| Compound | Space group | System | Method | Remark | Result |
|---|---|---|---|---|---|
| Rb2PdI6 (rubidium hexaiodopalladate) | Fm-3m, no. 225 | (111) surface, from the bulk band edges | ML-r2SCAN+rVV10 | - | ionization energy 5.7 eV |
| monolayer WSi2N4 on IrO2(110) | - | - | ML-r2SCAN+rVV10 | - | W$_{ad}$ (unrelaxed) 0.5 J/m2 |
| Zn$_{0.3125}$Cd$_{0.6875}$Se/In$_{0.375}$Al$_{0.625}$As$_{0.5625}$P$_{0.4375}$ heterojunction (substrate: In$_{0.375}$Ga$_{0.625}$P(110)) | - | - | ML-HSE06+SOC | this method failed a lab check | valence band offset (Zn$_{0.3125}$Cd$_{0.6875}$Se relative to In$_{0.375}$Al$_{0.625}$As$_{0.5625}$P$_{0.4375}$) -0.3 eV |
| orthorhombic Cu$_2$SnTe$_3$ (010)/hexagonal tantalum diboride (0001) | - | - | ML-r2SCAN+rVV10 | this method failed a lab check | work of separation W$_{sep}$ 2.5 J/m2 |
| LuMoO3 | P-1 | Mo and Lu on each other's sites, charge: 0 | ML-r²SCAN | - | formation energy of a close antisite pair 1.2 eV |
| Li6AlInAs3P5 | P21 | - | ML-r²SCAN | - | bulk modulus B$_0$ 44 GPa |
| cuprite cuprous oxide (110)/cubic bismuth orthosilicate (110) heterointerface | - | - | ML-r2SCAN+rVV10 with HSE06 band edges | - | valence band offset (Cu$_2$O relative to Bi$_4$Si$_3$O$_{12}$) 2.2 eV |
| Ni$_3$Mg$_2$Ga$_2$ | R$\bar{3}$m | - | ML-r²SCAN | - | predicted bandgap 0.0 eV |
| HfZr$_5$GeC$_6$ (001) | Pmmm | - | an ML model of the study of adsorption in HSE06 (starting from r2SCAN's structures) | - | ΔE$_{ads}$(OH) at the HSE06 level -0.3 eV |
| Y$_2$CuGe | P2$_1$/m | - | ML-r²SCAN | - | shear modulus 44 GPa |
| Ru$_2$Ga$_3$ (101) | I4/mmm | - | ML-r²SCAN | - | work function Φ 4.5 eV |
| F-43m CdS(110) on Fdd2 Sr3As4(110) | - | - | ML-r2SCAN+rVV10 with HSE06 band edges | - | valence band offset (CdS relative to Sr$_3$As$_4$) -1.4 eV |
| Ge3As2Se6 | R-3m | - | ML-r²SCAN | - | predicted bandgap 0.4 eV |
| amorphous Sn-Zn-W-In-O (cation ratio Sn:Zn:W:In = 49:23:19:9) | - | - | ML-r2SCAN+rVV10 | a learned potential made the glass | dens. 6.5 g/cm3 |
| Er3Si5 on diamond(001) | - | - | ML-r2SCAN with HSE06 band edges | this method failed a lab check; 4f levels left out | Schottky barrier to the conduction band 4.4 eV |
| CrSiScO | Pmc2$_1$ | - | ML-HSE | - | predicted bandgap 0.0 eV |
| Ag (elemental silver) | P6$_3$/mmc | Sn at infinite dilution | ML-r²SCAN | - | solution enthalpy referenced to the pure solute element 0.0 eV |
| Hf16Tl14AuN8 (hafnium thallium gold nitride) | #187 | (10-12) slab | ML-RPBE | - | RPBE adsorption energy of H -0.6 eV |
| strontium fluoride (110)/tantalum (110) interface | - | - | ML-r2SCAN+rVV10 with HSE06 band edges | - | Schottky barrier to the conduction band 2.5 eV |
| Rh$_3$GaAs$_2$ (201) | Pnma | - | ML-r2SCAN+rVV10 | - | E$_{surf}$ 1.6 J/m2 |
| SrZr3Te3O14 | P21 | - | ML-r²SCAN | - | electron band mass 2.1 m0 |
| iridium oxide (110)/molybdenum ditelluride monolayer junction | - | - | ML-r2SCAN+rVV10 | - | W$_{ad}$ (unrelaxed) 0.6 J/m2 |
| NiGdSTe$_4$ | Pmm2 | - | ML-HSE | - | predicted bandgap 0.0 eV |
| amorphous C:H (23 at.% H, 2.665 g/cc) | - | - | ML-r2SCAN+rVV10 | a learned potential made the glass | elastic modulus (E) 483 GPa |